A fitted model's guesses (not first-principles results)

Crystal & Symmetry & Method & Remark & Result \\
\hline
CoTi on amorphous ZrO2 & - & ML-r²SCAN & a learned potential made the glass & work of adhesion Wad for rigid separation 3.68 J/m2 \\
VMnMg14O16 & P4/mmm & ML-r²SCAN+U & - & hole effective mass mh* 15.5 m₀ \\